Estimates, from a fitted model

For each compound: ML-estimated melting point [K]; ML-estimated maximum zone-centre phonon frequency [wavenumbers]
ScTe7Ag9Se3 is 946 220
Br4Ru is 460 310
Au17Y2 is 1355 160
LiKH4N2 is 577 3000
Mg3Cs7Si2P7 is 1118 520
Hf2Li is 1523 290
As2Ba3 is 1597 160
InAl2Gd6 is 1367 210
Cd0.37F2Sr0.63 is 1458 390
Pd3Ba2S6 is 1318 380
ZrCo3 is 1611 260
CaNaN is 1238 430
PdS3 is 775 490
KLi4PrSe4 is 1376 340
LuB is 2056 660
FeY is 1405 220